Estimates, from a fitted model

Columns: ML-estimated melting point [K]; ML-estimated bulk modulus B [gigapascals]; ML-estimated enthalpy of formation [eV per atom]; ML-estimated volume per atom [Å³]
Cs3LaF6: 1155, 26.0, -3.49, 24.9
Ta17Sn4: 2370, 191, -0.11, 18.37
In9Sc26Se8: 1850, 75, -0.97, 21.9
Ce2B5Ir3 (Ibam): 1991, 190, -0.73, 13.32
Zr3MnCdN3Cl9: 911, 32.7, -1.70, 22.7
Na3LaCl6: 854, 22.4, -2.35, 26.0
Mg2In: 733, 42.0, -0.13, 22.8
HoSCl: 1531, 36.9, -2.48, 25.9
Sr3S7: 1268, 47.4, -1.56, 24.2
Cl3OP0.08V0.92: 359, 10.7, -1.47, 23.5
GaH2Cl5: 255, 7.6, -1.04, 23.5
HO2Y: 1644, 103, -2.92, 11.12
YRe2: 2670, 209, -0.19, 18.63
CaGeFeO4: 1623, 110, -2.32, 12.65
SbZr3: 2001, 102, -0.63, 22.4
Na0.25K2.75EuCl6: 927, 19.1, -2.34, 30.6